tetragonal SnGaS₂ (tin gallium sulfide) [No. 140] / ML-r²SCAN / ZPE 33 meV/atom
trigonal La₃TaO₇ (lanthanum tantalum oxide) [No. 162] / ML-r²SCAN / ZPE 55 meV/atom
tetragonal SiTe₄O₄F₂₀ [No. 82] / ML-r²SCAN+rVV10 / ZPE 65 meV/atom
Ca2ZnF6 [P-1] / ML-r²SCAN / ZPE 48 meV/atom
NaU2PaAl4O15 [C2/c] / ML-r²SCAN+rVV10 / ZPE 72 meV/atom
monoclinic Zn₂InNbO₆ (zinc indium niobium oxide) [No. 12] / ML-r²SCAN+U / ZPE 62 meV/atom
orthorhombic LiMg₂AlO₄ (lithium magnesium aluminum oxide) [No. 26] / ML-r²SCAN / ZPE 81 meV/atom
hexagonal LuGaGe₂W₂N [No. 194] / ML-r²SCAN / ZPE 39 meV/atom
orthorhombic ZrSi₂P₂ [No. 69] / ML-r²SCAN / ZPE 50 meV/atom
Fr3BP2 [C2/c] / ML-r²SCAN+rVV10 / ZPE 34 meV/atom
weberite-type Nd₃NbO₇ [No. 63] / ML-r²SCAN / ZPE 58 meV/atom
BaBi2O4 [C2/m] / ML-r²SCAN+U / ZPE 46 meV/atom